## BaLaS3 (#36), (010) face
ML-DFT-r2SCAN results
estimated E_gap at the surface: 1.52 eV

## Ta2Ir2PbSi (#6)
ML-DFT-r2SCAN results
cohesive energy with SOC: 6.37 eV per atom

## La2MnPd3Sb4 (#115)
ML-DFT-r2SCAN results
Drude plasma energy (maximum over directions): 3.33 eV

## Ni3(AlO3)2 (Pnnm)
ML-DFT-HSE06 results
birefringence magnitude: 0.028

## SrAu2Zn2 (#139)
ML-DFT-r2SCAN results
bulk modulus (K): 72 GPa

## Pm-3m RbCaF3(100) on I-4 Cu2ZnSnSe4(100)
ML-r2SCAN+rVV10 results
minimum interfacial distance: 2.54 angstrom

## LaAlSnGe (#187)
ML-DFT-r2SCAN results
electronic density of states at the Fermi level N(EF): 0.403 per eV per atom

## 6H-perovskite Ba3MgSb2O9, lanthanum incorporated on the barium sublattice, at the allowed chemical potentials that minimize its formation energy
ML-r2SCAN with HSE06 band edges results
remark: further charges may be stable
formation energy (charge +1, Fermi level at VBM): -2.23 eV